* Mn3Hf2Be2 (space group P2/m): ML-r2SCAN elastic constant (C33) 191 GPa
* Ni2In5 (space group C2/m, no. 12): ML-r2SCAN elastic constant (C33) 119 GPa
* TlTaO4 (space group P-1, no. 2): ML-r2SCAN elastic constant (C33) 211 GPa
* GaNiC2 (space group Amm2): ML-r2SCAN elastic constant (C33) 346 GPa
* CuAuSOF6 (space group P-1, no. 2): ML-r²SCAN+U+rVV10 elastic constant (C33) 37 GPa
* YCoCuGe2 (space group R3m, no. 160): ML-r2SCAN elastic constant (C33) 189 GPa
* Ti4H6CuN8 (space group P21/c, no. 14): ML-r²SCAN+rVV10 elastic constant (C33) 143 GPa
* NiPt3O8 (space group P63mc): ML-r2SCAN elastic constant (C33) 122 GPa